Estimates, from a fitted model

For each compound: ML-estimated incompressibility [GPa]; ML-estimated melting point T_m [K]; ML-estimated ΔH_f [eV/atom]
Cl6 Er4 O1 | 42.2, 1242, -2.5
Bi0.99P0.01As | 45.3, 694, -0.03
EuTm1.94Ho0.06O4 | 129, 2287, -3.8
HSO3 | 12.4, 290, -1.2
Mn0.6Te0.4O2 (Pnma, No. 62) | 128, 1411, -1.6
Mo3Sb5.34Te1.66 (Im-3m, No. 229) | 110, 1519, -0.16
Rb2 S15 Zr7 | 30.1, 1672, -1.8
CsGeF4 | 21.8, 640, -2.8